We used a machine-learned model to estimate what the named method would give for every value below; these are not calculations or measurements. Some random noise has been added.

According to surrogate HSE06, the binding energy of the complex for neutral defects (energy released on pairing) for a Ta–S defect pair (Taᵢ–Sᵢ) in diamond-cubic Ge (#227) equals 0.82 eV.
Within the surrogate HSE06 approximation, the binding energy (positive if they attract) (between neutral defects) for Pd on Si's site next to interstitial O in diamond cubic Si (Fd-3m) takes the value 0.56 eV.
For the binding energy for neutral pair from neutral constituents (> 0 is attractive) of a nearest-neighbor B_Si–S_Si pair in diamond cubic Si (Fd3̄m), surrogate HSE06 yields about 1.9 eV.
The table lists the surrogate HSE06 binding energy (positive if they attract) (between neutral defects) for the Bi–P complex (Bi$_{\mathrm{Si}}$–P$_{\mathrm{Ge}}$) in zinc-blende Si$_{0.5}$Ge$_{0.5}$ (chemically ordered alloy) as 0.6 eV.
Surrogate HSE06 puts the pair binding energy (energy cost of separating the pair) for neutral defects for interstitial Hf next to interstitial Pd in zinc-blende SiGe (F-43m, an ordered alloy) at 1.2 eV.
